Estimated by a model fitted to DFT

## β-Ga2O3, complex of a V_Ga vacancy and a F_i interstitial
estimated HSE06 results
binding energy (positive if they attract) (v_Ga(-1) + F_i(-1) → v_Ga–F_i(-2)): 0.96 eV

## 4H-silicon carbide, F dopant on a Si site neighboring a vanadium dopant on a C site
ML-predicted HSE06 results
remark: shallow levels aren't counted
charge-state transition level (0/-) under the CBM: 1.02 eV

## zinc-blende GaAs, As atom at an interstitial site beside Sb in place of one Ga atom
ML-predicted HSE06 results
remark: shallow levels aren't counted
location of ε(+1/0) above the valence band edge: 1.3 eV

## zinc-blende ZnS, Sn(i) [+1]
surrogate r2SCAN results
energy barrier for diffusion (excluding formation): 0.78 eV

## monoclinic HfO2 in P21/c, Co_i defect and the H_i defect side by side
ML-estimated HSE06 results
energy released by the reaction Co_i(+1) + H_i(+1) → Co_i–H_i(+2): -0.01 eV

## cubic BN, nearest-neighbor pair of interstitial cobalt and niobium substituting for boron
surrogate HSE06 results
fixed-charge binding energy (q = +4): -1.92 eV

## Ge in Fd-3m, vacancy-mediated Ru diffusion, diamond-cubic, on Ge's site, paired with a vacancy of Ge, charge +1
ML-estimated r2SCAN results
migration energy: 1.38 eV

## monoclinic ZrO2, O_i defect with Sn occupying one Zr site as its nearest neighbour
estimated HSE06 results
fixed-charge binding energy (q = -4): -0.2 eV

## wurtzite BeO in P63mc, B_Be substitution next to substitutional Nb on the Be sublattice
surrogate HSE06 results
binding energy (attraction positive) for B_Be(+1) + Nb_Be(+3) → B_Be–Nb_Be(+4): -1.8 eV

## alpha-quartz SiO2 in P3221, first-neighbour pair formed by Lu substituting for Si and substitutional Fe on the Si site
ML-estimated HSE06 results
binding energy (positive if they attract) (Fe_Si(+1) + Lu_Si(+1) → Fe_Si–Lu_Si(+2)): 0.34 eV

## wurtzite GaN, Ta_Ga–V_Ga pair, q = -1
ML-predicted HSE06 results
rate-limiting migration barrier: 2.73 eV

## hexagonal GeO2, nearest-neighbour pair of Mg occupying one Ge site and the Ga-on-Ge substitution
estimated HSE06 results
binding energy for E_F pinned at the conduction band's bottom: -1.59 eV

## zinc-blende AlAs in F-43m, B atom occupying an Al site paired with Te in place of one As atom
estimated HSE06 results
binding energy (positive if they attract) (between neutral defects): 0.11 eV

## La2O3 in P-3m1, Ta migration by the interstitial mechanism, hexagonal, charge 0
ML-predicted r2SCAN results
long-range migration barrier: 1.35 eV

## rhombohedral YOF, Pt on interstitial sites in the 0 charge state
ML-predicted HSE06 results
migration energy: 1.43 eV

## CuAu-type InGaAs2, Na on Ga's site next to P on As's site, an ordered alloy
ML-HSE06 results
remark: shallow levels aren't counted
ε(-1/-2) referenced to the valence band edge: 0.33 eV

## ZnTe in F-43m, interstitial Be atoms with charge +2, zinc-blende
ML-estimated r2SCAN results
hopping barrier for long-range diffusion: 0.55 eV

## C-type Y2O3, complex of an Al_Y substitution and a Li_i interstitial
estimated HSE06 results
charge-neutral pair binding energy: 0.87 eV

## bixbyite Sc2O3, Mo atom at an interstitial site in charge state 0
ML-HSE06 results
migration energy: 1.79 eV

## HfSiO4, vacancy-mediated As_O (V_O partner) with charge +3, zircon-type
ML-r2SCAN results
migration barrier: 2.77 eV

## cuprite Cu2O, interstitial K [+1]
ML-estimated r2SCAN results
kinetic barrier to long-range diffusion: 0.24 eV

## InGaZnO4 in P2/m, substitutional P on the In site adjacent to La occupying one Zn site, an ordered alloy
estimated HSE06 results
binding energy (positive if they attract) (Fermi level at the conduction band's bottom): 0.5 eV

## rhombohedral LaAlO3 in R-3c, Ag_La substitutional defect adjacent to a vacancy left by a missing Al atom
ML-HSE06 results
remark: shallow levels aren't counted
+1/0 charge-state transition energy above the VBM: 0.65 eV

## β-Si3N4, nearest-neighbour configuration of one Na atom in an interstitial position and a single La atom replacing Si
surrogate HSE06 results
remark: shallow levels aren't counted
+1/0 thermodynamic level (from VBM): 0.75 eV

## bulk 2H-MoS2, Na on Mo's site next to Y on Mo's site
ML-estimated HSE06 results
remark: shallow levels aren't counted
transition level above valence band (-1/-2): 0.38 eV

## wurtzite ZnO, calcium at a zinc site beside a carbon atom occupying an oxygen site
ML-HSE06 results
binding energy of the 0 complex: -0.28 eV

## zinc-blende ZnSe, N at a Se site paired with interstitial Fe
ML-estimated HSE06 results
remark: shallow levels aren't counted
ε(0/-1) − E_V: 2.13 eV

## bulk 2H-WSe2, complex of a Cu interstitial and a F interstitial
surrogate HSE06 results
binding energy for all-neutral constituents: 1.79 eV

## orthorhombic disilicon dinitride oxide in Cmc2$_{1}$, No. 36, defect pair of Mg substituting for Si and a vanadium interstitial
surrogate HSE06 results
binding energy (positive if they attract) (Mg_Si(-2) + vanadium_i(-1) → Mg_Si–vanadium_i(-3)): -0.66 eV

## zinc-blende GaSb, complex of a cadmium atom occupying a gallium site and zinc substituting for gallium
estimated HSE06 results
binding energy for E_F pinned at the valence band's top: -0.06 eV

## diamond cubic Si in Fd-3m, Cr_i interstitial beside a Sb atom occupying a Si site
ML-predicted HSE06 results
binding energy (positive if they attract) (Sb_Si(+1) + Cr_i(0) → Sb_Si–Cr_i(+1)): 0.08 eV

## WS2, Hf_int with charge +2, bulk 2H
estimated r2SCAN results
migration barrier: 1.71 eV